Surrogate-model predictions for materials that may not exist (not calculations).

ML-r²SCAN run on ZnAl2SiAs4 [Pmn21], (130) surface finished: r²SCAN adsorption energy of F = -1.07 eV
ML-r²SCAN run on Mg3ZrS4(100) [P-43m, no. 215] finished: ΔE_CO* (r2SCAN) = -1.19 eV
ML-RPBE run on TbMn4Al8(10-1) [P1, no. 1] finished: H adsorption energy (RPBE) = -0.42 eV
an ML model of the study of adsorption in HSE06+D4 (starting from r2SCAN's structures) run on Ga3Si5(010) [Cmmm, no. 65] finished: OH adsorption energy (HSE06+D4) = -0.49 eV
an ML model of the study of adsorption in HSE06 (starting from r2SCAN's structures) run on CoRh2S4(100) [Fd-3m, no. 227] finished: E_ads of CO (HSE06) = -1.53 eV
ML-r²SCAN run on AlMo3N5(110) [Pm-3m, no. 221] finished: r²SCAN adsorption energy of O = -0.78 eV
ML-RPBE run on BaSm2FeSe5 [I4/mcm], (301) surface finished: RPBE adsorption energy of CO = -0.49 eV
an ML model of the study of adsorption in HSE06 (starting from r2SCAN's structures) run on CaInSb(001) [P4/nmm, no. 129] finished: DFT-HSE06 adsorption energy of atomic oxygen = 0.26 eV
ML-BEEF-vdW, on RPBE's structures run on BiIr2(311) [Fd-3m, no. 227] finished: ΔE_CO* (BEEF-vdW) = -2.18 eV
an ML model of the study of adsorption in HSE06+D4 (starting from r2SCAN's structures) run on VMn2O4(100) [Fd-3m, no. 227] finished: OH adsorption energy (HSE06+D4) = -0.85 eV
ML-RPBE run on NbPdSi(210) [Pnma, no. 62] finished: RPBE adsorption energy of OOH = 2.39 eV
ML-RPBE run on BaB4(101) [Pnma, no. 62] finished: RPBE adsorption energy of CO = -1.77 eV